Rb2LiSc3S6 (Ima2), v_Rb defect, growth conditions most conducive to defect formation | ML-r2SCAN+rVV10 with HSE06 band edges (remark: further charges may be stable) | defect formation energy with EF halfway between the VBM and CBM: -0.1 eV
SrLaMgNbS6 (Pc), v_Mg defect, growth conditions most conducive to defect formation | ML-r2SCAN with HSE06 band edges (remark: further charges may be stable) | defect formation energy with EF halfway between the VBM and CBM: 1.3 eV
Mg4ThTi5O16 (Cm), v_Th defect, growth conditions most conducive to defect formation | ML-r2SCAN with HSE06 band edges (remark: further charges may be stable) | defect formation energy with EF halfway between the VBM and CBM: 3.8 eV
LiAlSi2As4 (I-4), Sr_Li defect | an ML model of the study of a defect (r2SCAN, against HSE06's band edges) (remark: further charges may be stable) | defect formation energy at mid-gap under the most favorable growth conditions: 2.1 eV
Y6TeO12 (R-3), Sb_Te defect, growth conditions most conducive to defect formation | ML-r2SCAN with HSE06 band edges (remark: further charges may be stable) | defect formation energy with EF halfway between the VBM and CBM: -0.4 eV
Ba2Ge (Pnma), Y_Ba defect, growth conditions most conducive to defect formation | ML-r2SCAN with HSE06 band edges (remark: further charges may be stable) | defect formation energy with EF halfway between the VBM and CBM: 0.0 eV
Zn2SiS2 (Imm2), Co_S defect, growth conditions most conducive to defect formation | ML-r2SCAN with HSE06 band edges (remark: further charges may be stable) | defect formation energy with EF halfway between the VBM and CBM: 2.4 eV
AuGeAs (C2), P on As's site, in the growth that favours it most | ML-r2SCAN with HSE06 band edges (remark: further charges may be stable) | defect formation energy with EF halfway between the VBM and CBM: 0.1 eV
samarium pyrogermanate (Fd-3m), O_i defect, growth conditions most conducive to defect formation | ML-r2SCAN with HSE06 band edges (remark: further charges may be stable) | defect formation energy with EF halfway between the VBM and CBM: 3.2 eV
antimony trisulfide (P-1), Sb_S defect, growth conditions most conducive to defect formation | ML-r2SCAN+rVV10 with HSE06 band edges (remark: further charges may be stable) | defect formation energy with EF halfway between the VBM and CBM: 1.1 eV
AgInP2Se6 (P-31c), Cl_Se defect, growth conditions most conducive to defect formation | ML-r2SCAN+rVV10 with HSE06 band edges (remark: further charges may be stable) | defect formation energy with EF halfway between the VBM and CBM: 0.9 eV
Ca2HfS4 (Pnma), Mg_Hf defect, growth conditions most conducive to defect formation | ML-r2SCAN with HSE06 band edges (remark: further charges may be stable) | defect formation energy with EF halfway between the VBM and CBM: 1.2 eV